Learned estimates of DFT results for known or invented materials (not first-principles results)

compound, space group, system, theory, remark, result
Mg4RhPtSc2, P-6m2, -, ML-r2SCAN meta-GGA, -, B0 78 GPa
ML PtS2/Ni (100), -, -, ML-r²SCAN+rVV10, -, unrelaxed separation energy per unit area 2.09 J/m²
Ag3GaSiO5, "P42mc, tetragonal", at a temperature of 300 K, ML-r2SCAN meta-GGA, -, isotopically pure lattice thermal conductivity 1.33 W/(m K)
VGa2Al, "I-4m2, tetragonal", (0 0 1) surface, ML-r²SCAN+rVV10, -, electron work function 4.31 eV
amorphous Si62Mg25La13 oxide, -, -, an ML model of a learned potential, -, ρ_mass 3.04 g/cm³
amorphous Hf0.9Ti0.1O2/ML MoS2 heterojunction, -, -, ML-r²SCAN with hybrid band edges, a learned potential made the glass; this method failed a lab check, electron barrier from the semiconductor into the insulator 1.96 eV
cubic antiperovskite Ni3CuN, -, (2 1 1) surface, an ML model of the study of adsorption in HSE06+D4 (starting from r²SCAN's structures), -, HSE06+D4 adsorption energy of sulfur -2.41 eV
ML ZrNCl/Ir (111), -, -, ML-r²SCAN+rVV10, -, unrelaxed separation energy per unit area 0.38 J/m²
W, -, Te as a dilute alloying solute, ML-r2SCAN meta-GGA, -, enthalpy of dissolution of the solute from its elemental form 3.34 eV
Cu3Sn2O5S2, "I213, cubic", -, "ML-r²SCAN+rVV10, averaged at 300 K", -, ⟨mh*⟩ 6.9 m_e
monolayer SnO on Ta(111), -, -, ML-r²SCAN+rVV10, -, unrelaxed separation energy per unit area 2.27 J/m²
Zr2SiN4, "P21/c, monoclinic", -, ML-r2SCAN meta-GGA, -, hole eff. mass 1.26 m_e
Zr2SiO6, "P42/mnm, tetragonal", "Zr_{Si}, growth conditions most conducive to defect formation", ML-r²SCAN with HSE06 band edges, further charges may be stable, defect formation energy with EF halfway between the VBM and CBM 0.41 eV
Ba3ZrSn3PbO12, "Pm-3m, cubic", -, ML-r2SCAN meta-GGA, -, high-frequency dielectric constant ε∞ (r2SCAN) 4.60
Al15Si8BiSe8, "C2, monoclinic", (5 1 -1) surface, ML-r2SCAN meta-GGA, -, ionization potential 5.09 eV
K4HgSb2, "P-1, triclinic", at a temperature of 300 K, ML-r²SCAN+rVV10, -, isotopically pure lattice thermal conductivity 0.64 W/(m K)